Neural-network predictions (not simulated directly).

[ML-r2SCAN+rVV10] barium beryllium arsenide (Ba2BeAs2) in Pmmn, no. 59, (011) face: ionization energy = 2.67 eV
[ML-r2SCAN+U] vanadium scandium oxide (VScO2) in R-3m, no. 166, (0001) face: ionization energy = 3.86 eV
[ML-r2SCAN+rVV10] strontium silver chromium selenide (SrAgCrSe3) in P2_1/m, no. 11, (001) face: ionization energy = 5.00 eV
[ML-r2SCAN+rVV10] Rb12Cd2AsP3Se2 in R-3m, no. 166, (01-12) face: ionization energy = 2.06 eV
[ML-r2SCAN] RbKSnO3 in C2/c, (100) surface: ionization energy = 3.74 eV
[ML-r2SCAN+rVV10] Tl4TeSe5 in P-1, no. 2, (10-2) face: ionization energy = 4.68 eV
[ML-r2SCAN] barium thorium sulfide (Ba3Th2S7) in I4/mmm, no. 139, (001) face: ionization energy = 4.75 eV
[ML-r2SCAN+rVV10] Zn3B2Te6 in C2, (10-2) surface: ionization energy = 5.20 eV